Crystal & Space group & Functional & Vibrational Helmholtz free energy at 100 K [meV/atom] \\
\hline
orthorhombic tricalcium disilicate & Cmc2$_1$ & ML-DFT-r2SCAN & 77.6 \\